{"compound": "CsLiHfSe3", "space_group": "C2/m", "method": "ML-r2SCAN+rVV10", "CBM effective mass [m₀]": 0.7}
{"compound": "orthorhombic K2TiSe3", "space_group": "Cmc21, No. 36", "method": "ML-r2SCANh", "formation enthalpy [eV atom⁻¹]": -1.5}
{"compound": "rhombohedral Ca4Rh9Si5", "space_group": "R-3m, No. 166", "system": "(0001) surface plane", "method": "ML-r2SCAN", "E_ads(S) from r2SCAN [eV]": -2.5}
{"compound": "ZnS(110)–TiRu interface", "method": "ML-r2SCAN with HSE06 band edges", "remark": "this method failed a lab check", "n-type SBH [eV]": 1.1}
{"compound": "rhombohedral YNi2Si3", "space_group": "R-3m, No. 166", "method": "ML-r2SCAN", "plasma frequency [eV]": 4.3}
{"compound": "SnO2(100) (P42/mnm) on Ga(001) (Cmce)", "method": "ML-r2SCAN+rVV10", "remark": "this method failed a lab check", "work of separation (WoS) [J/m^2]": 1.3}
{"compound": "cubic K2HfBr6", "space_group": "Fm-3m, No. 225", "method": "ML-HSE06", "predicted bandgap [eV]": 4.2}
{"compound": "GaAs(110)–VNi2 interface", "method": "ML-r2SCAN with HSE06 band edges", "remark": "this method failed a lab check", "n-type SBH [eV]": 0.5}